Estimates, from a fitted model

compound | ML-estimated Youngs modulus [gigapascals]
Pt0.33Rh0.67 = 322
Ge0.5Ti0.5O2 = 262
Ta0.06V0.94C = 458
YbMn2As2 = 90
Nb0.33Ga0.2156Ni0.45Sn0.0044 [P63/mmc] = 200
La2ClNi9 = 146
EuAlCuSe3 = 58
Li4Ti2V2SnO13 = 116
Mn12Si21MoC = 298
PdMn2 = 148
Ti0.32Mo0.68C = 482
Dy3GeRu = 98
NbSn3 = 111
Eu0.04Lu1.96O3 [Ia-3] = 194
Nb8Te11 = 98
Ag0.9Ge0.1 = 73